About these data: all values are estimated by a machine-learned model of the named method and are neither calculated nor measured. Some random noise has been added.

Using ML-estimated HSE06 hybrid DFT, we find that the association energy (neutral defects, isolated defects minus complex) for Cl on Ge's site next to N on Ge's site in diamond-cubic Ge (Fd-3m) is 1.9 eV.
The pair binding energy for neutral pair from neutral constituents (positive means attraction) for Y at a substitutional site next to Cu at a substitutional site in α-germanium, according to ML-estimated HSE06 hybrid DFT, is 1.6 eV.
The table lists the ML-estimated HSE06 hybrid DFT interstitial binding energy (relative to the existing neutral cluster and a distant neutral interstitial, positive if bound) for an interstitial F atom held at a vacant site bordered by one P in substitutional positions in diamond-cubic Ge (Fd-3m, cubic) as about 1.7 eV.
Turning to the C-F pair (C_{i}–F_{Ge}) in zinc-blende SiGe (an ordered alloy), the ML-estimated HSE06 hybrid DFT binding energy (positive if they attract) (between neutral defects) amounts to 3.31 eV.
We consider gold at an interstitial site complexed with antimony at a substitutional site in diamond-cubic germanium, for which the ML-estimated HSE06 hybrid DFT binding energy (positive if they attract) (between neutral defects) is 0.6 eV.
For the W_i defect attached to a vacancy whose nearest neighbours include three C in diamond cubic Si (Fd-3m), the ML-estimated HSE06 hybrid DFT trapping energy (energy released when the neutral cluster binds one more neutral interstitial) is about 3.6 eV.
As for As on Ge's site next to interstitial vanadium in zinc-blende SiGe (F-43m, an ordered alloy), the binding energy E_b (neutral defects, energy released on pairing) with ML-estimated HSE06 hybrid DFT comes out at about 0.6 eV.
Entry for interstitial Pt paired with Mg replacing Si (Pt_i–Mg_Si) in zincblende Si0.5Ge0.5 (F-43m, no. 216, an ordered alloy): ML-estimated HSE06 hybrid DFT binding energy (positive if they attract) (between neutral defects) = 1.8 eV.
Within ML-estimated HSE06 hybrid DFT, the binding energy (neutral pair from neutral constituents, positive if bound) for the (Co_{i}–Ga_{Si}) defect complex in silicon comes to 1.29 eV.
At the ML-estimated HSE06 hybrid DFT level, the complex binding energy (neutral defects, energy released on pairing) for Ca on Ge's site next to Mg on Ge's site in zinc-blende SiGe (F-43m, an ordered alloy) is 1.5 eV.
The binding energy (neutral defects, positive = bound) that ML-estimated HSE06 hybrid DFT assigns to La on Si's site next to interstitial Pd in diamond cubic Si (Fd-3m) is 2.42 eV.
According to ML-estimated HSE06 hybrid DFT, the total complex binding energy (summed formation energies of the neutral constituents minus that of the neutral cluster) for the vacancy-dopant cluster ZnSnV in Si-I equals 3.2 eV.
